Surrogate-model predictions (not simulated directly)

La (001)/PbF$_{2}$ (111) (fluorite structure) / ML-r²SCAN+rVV10 with HSE06 band edges / n-SBH 1.52 eV
TaPuBa$_{4}$O$_{8}$ (space group #65), (010) slab, from the bulk band edges / ML-r²SCAN+U / ionization potential (IP) 1.93 eV
lithium permanganate (space group #14), (11$\bar{2}$) slab / ML-r²SCAN+rVV10 / surface formation energy 0.31 J/m^2
Fe$_{2}$Zn$_{3}$Se$_{6}$ (space group #156) / ML-r²SCAN+rVV10 / enthalpy of formation -0.53 eV/atom
Rb2Pd3Se4 (space group Fmmm), Sm on Pd's site / ML-HSE06 (remark: further charges may be stable; 4f levels left out) / acceptor level (0/1−) above E$_{v}$ 1.60 eV
O-terminated diamond (110) contacted by ReSi / ML-r²SCAN with HSE06 band edges (remark: this method failed a lab check) / n-SBH 3.33 eV
a-Al$_{0.54}$Y$_{0.36}$Sr$_{0.1}$O$_{0.79}$N$_{0.44}$ / ML-r²SCAN+rVV10 (remark: a learned potential made the glass) / volumetric mass density 4.08 g/cm^3
amorphous Sb17Si8Se75 / an ML model of a learned potential / volumetric mass density 4.43 g/cm^3
junction between InGaP (In fraction 0.25) and In$_{0.25}$Al$_{0.375}$Ga$_{0.375}$As$_{0.375}$P$_{0.625}$, coherently strained to (001)-oriented In$_{0.0625}$Al$_{0.8125}$Ga$_{0.125}$As$_{0.9375}$Sb$_{0.0625}$ / ML-HSE06 with spin–orbit coupling (remark: this method failed a lab check) / CBO (second layer − the first layer) 0.05 eV
Cd$_{4}$Pt$_{4}$Na$_{3}$ (space group #217) / ML-r2SCAN / electrical resistivity at 300 K 25.3 μΩ cm
junction between Sr$_{0.5}$Ca$_{0.5}$SnO$_{3}$ and Sr$_{0.5}$Pb$_{0.5}$Hf$_{0.75}$Ti$_{0.25}$O$_{3}$, coherently strained to (001)-oriented Ba$_{0.5}$Ca$_{0.5}$ZrO$_{3}$ / an ML model of a dielectric-dependent hybrid with spin–orbit coupling (remark: this method failed a lab check) / CBO (second layer − the first layer) 0.79 eV
NiTa$_{2}$Se$_{6}$ (space group #12) / ML-r²SCAN+rVV10 / plasma frequency ω$_{p}$ 1.74 eV
Ti$_{2}$Dy$_{2}$H$_{7}$F$_{7}$ (space group #2) / ML-HSE06 (remark: 4f levels left out) / estimated E$_{gap}$ 2.40 eV
indium niobate (space group #88), Nb self-interstitial / ML-r²SCAN with HSE06 band edges (remark: further charges may be stable) / donor level (1+/0) above E$_{v}$ 3.97 eV
junction between AlGaSb (Al fraction 0.6875) and In$_{0.125}$Al$_{0.875}$As$_{0.25}$Sb$_{0.75}$, coherently strained to (001)-oriented GaSb / ML-HSE06 with spin–orbit coupling (remark: this method failed a lab check) / VBO (first layer − the second layer) 0.20 eV
Si covered by Y$_{0.5}$B$_{0.5}$O$_{0.6}$P$_{0.6}$ / ML-r²SCAN with hybrid band edges (remark: a learned potential made the glass; this method failed a lab check) / CBO (insulator − the semiconductor) 1.23 eV
CuPd (110)/YAlO$_{3}$ (100) (orthorhombic perovskite structure) / ML-r²SCAN+rVV10 with HSE06 band edges / n-SBH 3.72 eV
Sc$_{4}$YNd$_{3}$O$_{12}$ (space group #6) / ML-r2SCAN / isotopically pure average lattice thermal conductivity at room temperature (r2SCAN, BTE) 3.9 W/m·K
Mo$_{5}$VFe$_{4}$Na$_{9}$O$_{28}$ (space group #160) / ML-r²SCAN+U / estimated E$_{gap}$ 2.61 eV
EuSbO$_{2}$I (space group #63), (112) slab, from the bulk band edges / ML-HSE06 / ionization potential (IP) 4.60 eV
VAlS4 (space group Pbcm) / ML-r2SCAN / shear modulus μ 14.7 GPa
spinel Sc$_{2}$ZnO$_{4}$, Mg substituting for Sc / ML-r²SCAN with HSE06 band edges (remark: further charges may be stable) / acceptor level (0/1−) above E$_{v}$ 0.81 eV
HgTiO3 (space group R-3), (0001) surface / ML-r²SCAN+rVV10 / ionization potential (IP) 6.12 eV
CAsS$_{3}$ (space group #62) / ML-r2SCAN / effective hole mass 1.29 m0